Throughout this document, values are a machine-learned model's estimates of what the named functional would produce, not calculations or measurements. Some random noise has been added.

Q: What is the ML-r2SCAN interfacial segregation energy for Zn on the Si sublattice at the junction of La (fcc) and Si(110) (remark: an idealized interface)? A: about -1.8 eV.
Going by ML-r2SCAN, the interfacial segregation energy (energy at the preferred interface site, taking the semiconductor interior as zero) for an extra Zn atom between lattice sites at the Si(110) face beneath a layer of VGe2 (remark: an idealized interface) should be about -2.2 eV.
If you need the stepwise interstitial binding energy for interstitial H added to the vacancy-dopant cluster C4V in Ge (remark: all defects neutral), ML-HSE06 gives 3.4 eV.
Next is the Ni3Ge/Si(110) heterointerface hosting the O_i defect (remark: an idealized interface), where ML-r2SCAN puts the interface segregation energy (lowest-energy interface site minus semiconductor bulk site) at -0.6 eV.
Going by ML-r2SCAN, the segregation energy (minimum dopant energy over interface sites minus its energy within the semiconductor) for an interface between ScSi and Ge(100) containing the C-on-Ge substitution (remark: an idealized interface) should be -1.38 eV.
Result for the Co-Fe pair (Co(i)–Fe(i)) in quartz-type GeO2, ML-HSE06 level, association energy (neutral pair from neutral constituents, positive means attraction): 0.9 eV.
With the ML-r2SCAN functional, the relaxed separation work for Ru(0001) deposited over a sheet density of 2.4e14 B atoms per cm² on B-terminated ScB2(11-21) (remark: not checked against measurements) works out to about 4.74 J m-2.
The ML-r2SCAN value of the bulk-to-interface transfer energy (dopant energy at the best interface site minus that in the semiconductor) for Sr5Ge3 on Si(110) with the Zr interstitial at the interface (remark: an idealized interface) is -2.37 eV.
In the case of a substitutional F impurity at the Te site adjacent to a N interstitial in ZnTe, the pairing energy for neutral pair from neutral constituents (positive if bound) from ML-HSE06 is 2.2 eV.
For reference, the ML-r2SCAN interfacial dopant segregation energy for a single Fe interstitial at the interface that Ge(110) forms with V3Pd (remark: an idealized interface) is -2.1 eV.
ML-r2SCAN | the Al_i defect at an interface site in the Rh/Si(111) stack (remark: an idealized interface) | interface segregation energy | -3.0 eV
We consider RuAl(110) deposited over 4.9 atoms/nm² of B on NiGe(011) (remark: not checked against measurements), for which the ML-r2SCAN work of separation after relaxation is 2.8 J m-2.
We consider Re on Si's site next to interstitial Fe in diamond cubic Si (Fd-3m), for which the ML-HSE06 binding energy (positive if they attract) (between neutral defects) is about 1.97 eV.
In ML-r²SCAN+rVV10, the work of separation (relaxed separated slabs minus the joined interface, per unit area, with the impurity on its preferred side) associated with RuAl(110) deposited over 4.7 atoms of O per square nanometre on W2C(101) (remark: this method has passed no lab check, and failed one on pairs that react) is 2.25 J m-2.
